According to ML-r²SCAN, the Zn₂VN₃ (001) surface in C2/c, #15 has a position of filled surface states above the valence band edge of 0.160 eV. At the ML-r²SCAN level, the LaTa₇O₁₉ (10-10) surface in P321, #150 shows a position of filled surface states above the valence band edge of 0.329 eV.